A fitted model's guesses for materials that may not exist.

compound & functional & shortest nearest-neighbor distance across the interface [Å] \\
\hline
B$_{6}$As(10-11) on CdCl$_{2}$(0001), fit 2 & ML-r²SCAN+rVV10 & 2.97 \\
WC(10-10) on KGa$_{3}$(112) & ML-r²SCAN+rVV10 & 2.02 \\
Cmcm CaSO4(010) on C2/c LuNbO4(110) & ML-r²SCAN+rVV10 & 2.30 \\
P63/mmc V2AlC(0001) on Fd-3m Pd13Te3(111) & ML-r²SCAN+rVV10 & 2.47 \\
I-42d AgInSe2(101) on Pmn21 Cu3PSe4(010) & ML-r²SCAN+rVV10 & 2.38 \\
CdTe(110) on MgB$_{4}$(001) & ML-r²SCAN+rVV10 & 2.33 \\
MnF$_{2}$(110) on CdTe(110) & ML-r²SCAN+rVV10 & 2.32 \\
Pt(111) on Nb$_{2}$B$_{3}$(010) & ML-r²SCAN+rVV10 & 2.49 \\
Fm-3m TiC(100) on P63/mmc WSe2(0001) & ML-r²SCAN+rVV10 & 3.09 \\
Ti$_{5}$Si$_{3}$(10-10) on BaMoO$_{4}$(001) & ML-r²SCAN+rVV10 & 1.94 \\
P63/mmc MoS2(0001) on Fd-3m Y2Ti2O7(100) & ML-r²SCAN+rVV10 & 2.77 \\
BiInO$_{3}$(010) on TaC(100) & ML-r²SCAN+rVV10 & 1.95 \\
Au(111) on WSi$_{2}$(001) & ML-r²SCAN+rVV10 & 2.39 \\
Mo$_{3}$Al$_{2}$C(110) on CaF$_{2}$(110), fit 3 & ML-r²SCAN+rVV10 & 1.90 \\
hexagonal NbN(10-10) on ZrSiSe(001) & ML-r²SCAN+rVV10 & 3.05 \\
P63/mcm Y5Si3(0001) on P63/mmc Zr3Al3C5(0001) & ML-r²SCAN+rVV10 & 2.57 \\
Fm-3m GeTe(111) on Ima2 Ca2Al2O5(010) & ML-r²SCAN+rVV10 & 1.89 \\
TiSi$_{2}$(021) (Cmcm) on hexagonal GaN(11-20) & ML-r²SCAN+rVV10 & 1.72 \\
tetragonal MoO$_{2}$(101) on Sr$_{2}$NI(10-14) & ML-r²SCAN+rVV10 & 2.08 \\
TiN(100) on MnPd(110) & ML-r²SCAN+rVV10 & 2.11 \\
BaSiN$_{2}$(010) on cubic CuI(110) & ML-r²SCAN+rVV10 & 3.40 \\
BeS(100) on Cu(110), fit 4 & ML-r²SCAN+rVV10 & 2.12 \\
TiPtGe(100) on Cu$_{2}$ZnSnSe$_{4}$(001) & ML-r²SCAN+rVV10 & 2.43 \\
TiH$_{2}$(101) on AgCd$_{2}$GaS$_{4}$(100) & ML-r²SCAN+rVV10 & 2.23 \\
CaPtO$_{3}$(010) on Sb$_{2}$Te$_{2}$Se(0001) & ML-r²SCAN+rVV10 & 3.04 \\
P63/mcm Ti5Si3(10-10) on P-421c Pd4Se(001) & ML-r²SCAN+rVV10 & 2.33 \\
R-3c Cr2O3(01-12) on P63/mmc MoSe2(0001), fit 2 & ML-r²SCAN+rVV10 & 2.94 \\
Pm-3m LaCd(100) on Pnma GeSe(100) & ML-r²SCAN+rVV10 & 2.86 \\
PbS(100) on CuBSe$_{2}$(110) & ML-r²SCAN+rVV10 & 2.61 \\
TiW(111) [bcc (111)] on InBr(010) & ML-r²SCAN+rVV10 & 2.61 \\
VB$_{2}$(10-11) on YZn(110) & ML-r²SCAN+rVV10 & 2.25 \\
cubic ZnS(100) on KNdTe$_{2}$(0001) & ML-r²SCAN+rVV10 & 2.63 \\